Machine-learning estimates, not calculations

| Formula | Functional | Remark | Interface separation energy [J/m2] |
|---|---|---|---|
| PrHg(110)/Nb3Si2(100) stack | ML-r2SCAN+rVV10 | - | 2.5 |
| Pm-3n Nb3Au(110) on R-3c Al2O3(01-12) | ML-r2SCAN+rVV10 | this method failed a lab check: work of separation | 2.1 |
| BeSe(110)/AlSb(110) stack | ML-r2SCAN+rVV10 | - | 0.2 |
| YSe(100)/Cu2ZnGeSe4(001) stack | ML-r2SCAN+rVV10 | this method failed a lab check: work of separation | 1 |